According to ML-r²SCAN, Dy3ThRu3 (R3m, No. 160) has a reflectance R(λ_dip) of 49.4 %.

At the ML-r²SCAN level, FeSc2Au2Sn2 (R-3m) shows a cohesion energy calculated with SO coupling of 4.22 eV per atom.

According to ML-r2SCAN+SOC, HfTiRh2Sb2 (Pm, No. 6) has a r2SCAN+SOC band gap of 1.00 eV.

According to ML-r2SCAN shifted to the HSE06 gap, NaBa4B3N6 (Im-3m, No. 229) has an energy at which direct absorption first reaches 10 per micrometre of 4.39 eV.

According to ML-r²SCAN, TlHfN2 (R-3m, No. 166) has a transverse speed of sound of 2.37 km s⁻¹.

According to ML-r²SCAN, La2Ag4GaSn3 (P4mm, No. 99) has an interband part of Im ε(ω) at a photon energy of 0.75 eV of 32.0.

According to ML-r²SCAN, Ca12GdZnGa3Cu44 (P2/m, No. 10) has an interband part of Im ε(ω) at a photon energy of 3 eV of 7.24.

At the ML-r2SCAN+U level, Na3LiMn4O8 (P-3, No. 147) shows an elastic modulus of 155 GPa.